Estimates for ideal, clean interfaces

Calculations on FeRh(110) on Y5Si3(0001) with estimated r²SCAN+rVV10 yield a work of separation W_sep of 2.8 J/m².

With estimated r²SCAN+rVV10, we obtain for TaN(10-11) (P-62m) on rhombohedral Ga2O3(01-12) (remark: this method failed a lab check: work of separation) a work of separation W_sep of 2.3 J/m².

Calculations on Cu2GeTe3(010) on Ru(10-11) with estimated r²SCAN+rVV10 yield a work of separation W_sep of 2.4 J/m².

With estimated r²SCAN+rVV10, we obtain for Rb2Se(111) on Na2Te(111) a work of separation W_sep of 0.3 J/m².

With estimated r²SCAN+rVV10, we obtain for Na(100) on TiSi2(010) (Fddd) a work of separation W_sep of 1.2 J/m².

Calculations on Al(110) on HoS(100) with estimated r²SCAN+rVV10 yield a work of separation W_sep of 1.2 J/m².

Calculations on R-3m PtTe(0001) on Pm-3m Ni3Ge(110) with estimated r²SCAN+rVV10 yield a work of separation W_sep of 2.3 J/m².

With estimated r²SCAN+rVV10, we obtain for Sr2NBr(0001) on tetragonal PbTiO3(100) a work of separation W_sep of 0.3 J/m².

With estimated r²SCAN+rVV10, we obtain for Pnnm NiSb2(010) on R-3m NaYS2(0001) (remark: this method failed a lab check: work of separation) a work of separation W_sep of 0.4 J/m².

Calculations on Ta(110) on ZrNi3(0001) with estimated r²SCAN+rVV10 yield a work of separation W_sep of 4.5 J/m².

Calculations on Na2O(110) covered by K(110) with estimated r²SCAN+rVV10 (remark: this method failed a lab check: a work of adhesion's change between two substrates) yield a work of separation W_sep of 0.5 J/m².

Calculations on Zr5Al3C(10-10) on WSi2(001) with estimated r²SCAN+rVV10 yield a work of separation W_sep of 3.5 J/m².

Calculations on WB(112) on CaS(100) with estimated r²SCAN+rVV10 (remark: this method failed a lab check: work of separation) yield a work of separation W_sep of 1 J/m².

Calculations on Ba2SnO4(001) on WSe2(0001) with estimated r²SCAN+rVV10 yield a work of separation W_sep of 0.4 J/m².

Calculations on LaOS(110) on LiO(10-10) with estimated r²SCAN+rVV10 yield a work of separation W_sep of 1 J/m².

With estimated r²SCAN+rVV10, we obtain for NbB(010) on TaO2(110) a work of separation W_sep of 2.8 J/m².